Approximate values from a learned model for materials that may not exist

We ran ML-r2SCAN meta-GGA on Sr2Ag4In3Ge [P-4m2, no. 115] and found that its interband ε2 (0.5 eV) is 83.

We ran ML-r2SCAN meta-GGA on Ti2Zn2Pt7 [C2/m, no. 12] and found that its interband ε2 (0.5 eV) is 62.

We ran ML-r2SCAN meta-GGA on Ti2Zn3 [I4/mmm, no. 139] and found that its interband ε2 (0.5 eV) is 41.4.

When NbW3Ta2 [Imma, no. 74] is calculated with ML-r2SCAN meta-GGA, the interband ε2 (0.5 eV) is 46.

We ran ML-r2SCAN meta-GGA on Sr2Cu3ZnGe4 [P-4m2] and found that its interband ε2 (0.5 eV) is 64.

When SrMoAl9 [P21/m, no. 11] is calculated with ML-r2SCAN meta-GGA, the interband ε2 (0.5 eV) is 62.

We ran ML-r2SCAN meta-GGA on Ta8AlZn2Fe16 [C2/c, no. 15] and found that its interband ε2 (0.5 eV) is 85.

When SrMgCd2Al2 [P-3m1, no. 164] is calculated with ML-r2SCAN meta-GGA, the interband ε2 (0.5 eV) is 37.6.

We ran ML-r2SCAN meta-GGA on Ti6TaMo2 [C2/m, no. 12] and found that its interband ε2 (0.5 eV) is 105.

We ran ML-r2SCAN meta-GGA on SrCuAl [Pnma, no. 62] and found that its interband ε2 (0.5 eV) is 55.

We ran ML-r2SCAN+rVV10 on Ba3SnBi5As2 [P6422, no. 181] and found that its interband ε2 (0.5 eV) is 33.8.

We ran ML-r2SCAN+rVV10 on Y5S6 [C2/m, no. 12] and found that its interband ε2 (0.5 eV) is 13.6.